Im-3m Nb(110) on R-3m Bi4Se3(0001) by ML-r2SCAN+rVV10 => contact potential -0.05 eV
tetragonal Hf3Si2(100) deposited on cubic LaRh2(111) by ML-r2SCAN+rVV10 => contact potential 0.38 eV
trigonal Sc2C(0001) deposited on orthorhombic Ti2Se(010) by ML-r2SCAN+rVV10 => contact potential 0.35 eV
tetragonal WSi2(110) deposited on orthorhombic NiSi(001) by ML-r2SCAN+rVV10 => contact potential -0.28 eV
cubic Pt(100) deposited on W(111) (Im-3m), coincidence cell 4 by ML-r2SCAN+rVV10 => contact potential 1.55 eV
hexagonal WB2(0001) deposited on hexagonal TiB2(0001) by ML-r2SCAN+rVV10 => contact potential -0.57 eV
Pnma Ni2Si(101) on P42/mnm IrO2(100) by ML-r2SCAN+rVV10 => contact potential -1.17 eV
hexagonal TaS2(0001) deposited on cubic YPd3(110) by ML-r2SCAN+rVV10 => contact potential 1.89 eV
cubic MgAg(110) deposited on hexagonal Hf(10-11) by ML-r2SCAN+rVV10 => contact potential 0.11 eV
P63/mmc C(0001) on Pnma NiGe(101) by ML-r2SCAN+rVV10 => contact potential -0.46 eV
tetragonal BaNb7O9(001) deposited on tetragonal Mo2N(101) by ML-r2SCAN+rVV10 => contact potential -0.66 eV
tetragonal RuO2(110) deposited on tetragonal TiAl(001) by ML-r2SCAN+rVV10 => contact potential 0.94 eV
orthorhombic NbB(010) deposited on tetragonal Pa(110) by ML-r2SCAN+rVV10 => contact potential 0.45 eV
hexagonal WC(10-10) deposited on orthorhombic NiGe(001) by ML-r2SCAN+rVV10 => contact potential 0.99 eV
hexagonal La(0001) deposited on hexagonal Ru(0001), coincidence cell 2 by ML-r2SCAN+rVV10 => contact potential -1.78 eV
cubic Rh(111) deposited on hexagonal MoP(10-11), coincidence cell 2 by ML-r2SCAN+rVV10 => contact potential 0.80 eV
P63/mcm Hf5Si3(10-11) on P63/mmc Mo2GaC(0001) by ML-r2SCAN+rVV10 => contact potential -0.92 eV
cubic LuRh2(111) deposited on W(111) (Im-3m) by ML-r2SCAN+rVV10 => contact potential 0.11 eV
Pm-3m LaMg(111) on P63/mmc Lu(0001) by ML-r2SCAN+rVV10 => contact potential -0.81 eV
cubic ThN(100) deposited on orthorhombic Cu3Al(001) by ML-r2SCAN+rVV10 => contact potential -2.40 eV
cubic YbIn(100) deposited on orthorhombic CrB4(100), coincidence cell 4 by ML-r2SCAN+rVV10 => contact potential -0.75 eV
hexagonal MoN(10-10) deposited on monoclinic Ni3Sn4(001) by ML-r2SCAN+rVV10 => contact potential 0.03 eV
hexagonal Ru(0001) deposited on hexagonal Zr(10-10) by ML-r2SCAN+rVV10 => contact potential 1.28 eV
tetragonal CoPt(001) deposited on tetragonal NbRu(110) by ML-r2SCAN+rVV10 => contact potential 0.36 eV
cubic ScAs(100) deposited on hexagonal Ru(0001) by ML-r2SCAN+rVV10 => contact potential -0.82 eV
rhombohedral PdCoO2(01-15) deposited on tetragonal Hf2Ge(112), coincidence cell 3 by ML-r2SCAN+rVV10 => contact potential 1.11 eV
tetragonal HfSiS(001) deposited on hexagonal Hf3Al3C5(0001) by ML-r2SCAN+rVV10 => contact potential 1.68 eV
Fd-3m PrMg2(111) on Fm-3m TiC(100) by ML-r2SCAN+rVV10 => contact potential -1.31 eV
orthorhombic V2C(110) deposited on orthorhombic AuSn4(010) by ML-r2SCAN+rVV10 => contact potential -0.61 eV
tetragonal Y2BiO2(103) deposited on tetragonal RuO2(110), coincidence cell 4 by ML-r2SCAN+rVV10 => contact potential -1.71 eV
hexagonal PdTe(0001) deposited on tetragonal TaP(001), coincidence cell 3 by ML-r2SCAN+rVV10 => contact potential 0.33 eV
I4/mcm Zr2Ni(101) on Fm-3m NbC(100) by ML-r2SCAN+rVV10 => contact potential -0.10 eV